Learned estimates of DFT results for known or invented materials (not first-principles results):

crystal	space group	system	functional	remark	result
BaMo2O14P4	C2/c, monoclinic	-	ML-r2SCAN+U	-	first-moment Debye temperature 946 K
AuCa3O6Re	R-3c, rhombohedral	neutral Ca vacancy (V_Ca), in the calcium-rich limit	ML-r2SCAN	-	defect formation energy (no ionic relaxation) 6.9 eV
Ag2MnSnTe4	Pmn21	interstitial H, in the growth that favours it most	ML-r2SCAN with HSE06 band edges	further charges may be stable	defect formation energy of the -1 charge state for EF at the valence band edge 2.34 eV
Cd2In3Si	P63/mmc, hexagonal	-	ML-r2SCAN	-	worst-axis resistivity scaling figure of merit ρ0 × λ 14.1 ×10⁻¹⁶ Ω m²
H22O3Se15	P1, triclinic	-	ML-r2SCAN+rVV10 shifted to the HSE06 gap	-	birefringence Δn at long wavelengths 0.253
AgBrCu3H6N4	Pnma, orthorhombic	-	ML-r2SCAN+rVV10	-	cell volume per atom 10.7 A^3/atom
F2TlV	R-3m, rhombohedral	-	ML-r2SCAN+U+rVV10	-	DOS at the Fermi level 0.180 per eV per atom
NbSe4Te2V2	P3m1, trigonal	-	ML-r2SCAN+rVV10	-	net magnetization 0.113 T